- Ba3GeTe3Pt2O18 [P-1]: ML-r2SCAN shifted to the HSE06 gap energy at which direct absorption first reaches 1 per micrometre 4.0 eV
- C13H16N2O3 [P-1]: ML-r2SCAN+rVV10 shifted to the HSE06 gap energy at which direct absorption first reaches 1 per micrometre 3.8 eV
- CuC4H4O4·H2O [#31]: ML-r2SCAN+rVV10 shifted to the HSE06 gap energy at which direct absorption first reaches 1 per micrometre 4.4 eV
- KGeP [P63mc]: ML-r2SCAN+rVV10 shifted to the HSE06 gap energy at which direct absorption first reaches 1 per micrometre 1.9 eV
- Na4BaCu3F12 [Cc]: ML-r2SCAN shifted to the HSE06 gap energy at which direct absorption first reaches 1 per micrometre 4.9 eV
- CdDy2IrO6 [#14]: ML-r2SCAN shifted to the HSE06 gap energy at which direct absorption first reaches 1 per micrometre 1.7 eV
- Cs2S2 (dicesium disulfide) [#55]: ML-r2SCAN+rVV10 shifted to the HSE06 gap energy at which direct absorption first reaches 1 per micrometre 3.3 eV
- Na3LaCe2S6 [C2/m]: ML-r2SCAN+rVV10 shifted to the HSE06 gap energy at which direct absorption first reaches 1 per micrometre 3.0 eV
- Li3Mn2(CO3)3F [#9]: ML-r2SCAN+U shifted to the HSE06 gap energy at which direct absorption first reaches 1 per micrometre 5.1 eV
- RbNaTeF6 [#149]: ML-r2SCAN shifted to the HSE06 gap energy at which direct absorption first reaches 1 per micrometre 5.4 eV
- NOF (nitrosyl fluoride) [#19]: ML-r2SCAN+rVV10 shifted to the HSE06 gap energy at which direct absorption first reaches 1 per micrometre 4.9 eV
- Cs4NaPu3O12 [#229]: ML-r2SCAN shifted to the HSE06 gap energy at which direct absorption first reaches 1 per micrometre 2.4 eV
- AlNbO4 (aluminium niobate) [#12]: ML-r2SCAN+U shifted to the HSE06 gap energy at which direct absorption first reaches 1 per micrometre 5.3 eV
- LiGa(NH2)4 [#143]: ML-r2SCAN+rVV10 shifted to the HSE06 gap energy at which direct absorption first reaches 1 per micrometre 5.0 eV
- NiCo2(PO4)2 [#2]: ML-r2SCAN+U shifted to the HSE06 gap energy at which direct absorption first reaches 1 per micrometre 4.7 eV
- CaLuCuSeTe2 [Cmcm]: ML-r2SCAN shifted to the HSE06 gap energy at which direct absorption first reaches 1 per micrometre 1.9 eV
- SrB12H12 (strontium dodecahydro-closo-dodecaborate) [#159]: ML-r2SCAN shifted to the HSE06 gap energy at which direct absorption first reaches 1 per micrometre 7.2 eV
- CsRbHg2H2F12 [P212121]: ML-r2SCAN shifted to the HSE06 gap energy at which direct absorption first reaches 1 per micrometre 3.2 eV
- Cd2WSe4 [#1]: ML-r2SCAN+rVV10 shifted to the HSE06 gap energy at which direct absorption first reaches 1 per micrometre 1.1 eV
- Zn3Mn(PO4)4 [#6]: ML-r2SCAN+U shifted to the HSE06 gap energy at which direct absorption first reaches 1 per micrometre 2.2 eV
- BaInGa3Te6S6 [#82]: ML-r2SCAN shifted to the HSE06 gap energy at which direct absorption first reaches 1 per micrometre 2.1 eV
- YSc2Fe3Se9 [P-3]: ML-r2SCAN+rVV10 shifted to the HSE06 gap energy at which direct absorption first reaches 1 per micrometre 1.6 eV
- Ca7Np7Mo3Br7O19 [P21/m]: ML-r2SCAN shifted to the HSE06 gap energy at which direct absorption first reaches 1 per micrometre 2.1 eV
- NaHoS2 [#166]: ML-r2SCAN shifted to the HSE06 gap energy at which direct absorption first reaches 1 per micrometre 4.1 eV
- perovskite HoVO3: ML-r2SCAN+U shifted to the HSE06 gap energy at which direct absorption first reaches 1 per micrometre 2.7 eV
- LiNbCoGa [F-43m]: ML-r2SCAN shifted to the HSE06 gap energy at which direct absorption first reaches 1 per micrometre 1.7 eV
- Ag6TeSCl2 [#1]: ML-r2SCAN shifted to the HSE06 gap energy at which direct absorption first reaches 1 per micrometre 1.8 eV
- TaSbO4 [#52]: ML-r2SCAN shifted to the HSE06 gap energy at which direct absorption first reaches 1 per micrometre 4.3 eV
- C14H15N3O4S [P-1]: ML-r2SCAN+rVV10 shifted to the HSE06 gap energy at which direct absorption first reaches 1 per micrometre 3.0 eV
- Y8GaNb7O24 [Pm-3m]: ML-r2SCAN shifted to the HSE06 gap energy at which direct absorption first reaches 1 per micrometre 1.5 eV
- YPbF7 [#4]: ML-r2SCAN shifted to the HSE06 gap energy at which direct absorption first reaches 1 per micrometre 5.4 eV
- Fe8H15ClP2O [#2]: ML-r2SCAN+rVV10 shifted to the HSE06 gap energy at which direct absorption first reaches 1 per micrometre 2.0 eV